Values estimated by a neural network for known or invented materials (not calculations):

With ML-DFT (r2SCAN), we obtain for Ba2Pd6AuGe (#12) a formation energy with spin-orbit coupling of -0.57 eV/atom.
Calculations on Sr2Bi (#139) with ML-r2SCAN+rVV10 yield an interband ε2 (1.5 eV) of 4.12.
Calculations on Mn3BeAlGe3 (#156) with ML-DFT (r2SCAN) yield a widest phonon gap of 80 cm-1.
Calculations on Cu4ScIr5 (P4/mmm) with ML-DFT (r2SCAN) yield an interband ε2 (0.75 eV) of 71.
With ML-r2SCAN+rVV10, we obtain for amorphous Si0.76Ti0.24O2 (remark: a learned potential made the glass) a mean coordination of the cations of 4.11.
Calculations on Rb2HgGeSe4 (#122) with ML-r2SCAN+rVV10 yield an electron density of states mass of 0.35 m_e.
With ML-DFT (r2SCAN), we obtain for Nb11Ru (#71) an elastic constant (C33) of 262 GPa.
With ML-HSE06 with spin–orbit coupling, we obtain for the interface of Ge0.40625Si0.59375 with GaP on Si0.25Ge0.75(001) a predicted second layer's gap of 1.41 eV.
With ML-DFT (r2SCAN), we obtain for ZnPd9Ni2 (#123) a transverse sound speed of 2.19 km/s.
Calculations on Ag2NiMn2Te6 (#12) with ML-DFT (r2SCAN) yield an elastic constant (C11) of 66 GPa.
With ML-DFT (r2SCAN), we obtain for Y2Rh4CuZn3 (P-4m2) a longitudinal sound speed of 4.50 km/s.
Calculations on NiH4C6O3 (#2) with ML-r2SCAN+rVV10 yield a volume of 10.4 Å³/atom.